* rhombohedral LaAlO₃(0001) covered by cubic TbN(100): ML-r2SCAN+rVV10 with HSE06 band edges (remark: 4f levels left out) valence offset (film less substrate) 3.59 eV
* tetragonal SnO₂(110) covered by tetragonal CaWO₄(112): ML-r2SCAN+rVV10 with HSE06 band edges valence offset (film less substrate) -0.30 eV
* orthorhombic Au₂O₃(010) covered by rhombohedral MoS₂(0001), fit 2: ML-r2SCAN+rVV10 with HSE06 band edges valence offset (film less substrate) 0.75 eV
* rhombohedral Bi₂Se₃(0001) covered by cubic CdSe(110): ML-r2SCAN+rVV10 with HSE06 band edges valence offset (film less substrate) -0.09 eV